A fitted model's guesses for known or invented materials (not simulated directly)

Q: What does ML-r2SCAN+rVV10 give for rhombohedral RbNa3Ba4Cl12 (space group #155)?
A: The hole mass (in the ab plane) is 7.8 m_e.

Task: estimate the ML-r²SCAN result for cubic Sc6Gd2O (space group #225).
Answer: cohesive energy 4.51 eV/atom

Q: What does ML-HSE06+SOC give for Al0.5625Ga0.4375As/Hg0.5Cd0.25Mg0.25Se on MgS(001)?
A: The estimated second layer's gap is 0.91 eV.

Task: estimate the ML-r2SCAN+rVV10 result for a cubic CsH(111)/orthorhombic YScO3(001) junction.
Answer: interface dipole -2.05 eV